Surrogate-model predictions for materials that may not exist.

With ML-HSE06 with spin-orbit coupling where it matters, over all directions, we obtain for rhombohedral Zn5Te4Se (space group R3m) (carriers: both) an effective mass of electrons of 0.15 m₀.

Calculations on monoclinic Mg2CeRb6Br3Cl11 (space group P2/c) with ML-r2SCAN+rVV10 yield an effective mass of electrons of 48 m₀.

Calculations on rhombohedral Na2O (space group R-3m) with ML-r2SCAN+rVV10 yield an effective mass of electrons of 0.4 m₀.

With ML-r²SCAN, we obtain for orthorhombic In2Ba2O5 (space group Pbca) an effective mass of electrons of 0.4 m₀.

With ML-r2SCAN+rVV10, we obtain for LiScO2 (space group R-3m) an effective mass of electrons of 1.0 m₀.

Calculations on orthorhombic CrInMgS4 (space group Imma) with ML-r²SCAN yield an effective mass of electrons of 1.0 m₀.

Calculations on rhombohedral Sr6TeO6F6 (space group R-3) with ML-r²SCAN yield an effective mass of electrons of 0.7 m₀.

Calculations on monoclinic PuRb2O2Cl4 (space group C2/m) with ML-r2SCAN+U yield an effective mass of electrons of 17 m₀.

With ML-r²SCAN, we obtain for tetragonal Sn2PdFeV2 (space group I-42d) an effective mass of electrons of 1.1 m₀.

With ML-r²SCAN, we obtain for tetragonal ReTiO4 (space group I4_1md) an effective mass of electrons of 1.8 m₀.

Calculations on monoclinic Ba2LiB5O10 (space group P2_1/m) with ML-r²SCAN yield an effective mass of electrons of 0.7 m₀.

Calculations on cubic Cd3BaCs4Cl12 (space group Im-3m) with ML-r2SCAN+rVV10 yield an effective mass of electrons of 0.4 m₀.

Calculations on orthorhombic Li5Br4Cl (space group Immm) with ML-r2SCAN+rVV10 yield an effective mass of electrons of 0.4 m₀.

Calculations on tetragonal CH3LaO7Se (space group P4_3) with ML-r2SCAN+rVV10 yield an effective mass of electrons of 5 m₀.

With ML-r2SCAN+U, we obtain for triclinic HgGeO3 (space group P-1) an effective mass of electrons of 0.3 m₀.

Calculations on orthorhombic InNiNa2F7 (space group Pnma) with ML-r2SCAN+U yield an effective mass of electrons of 0.6 m₀.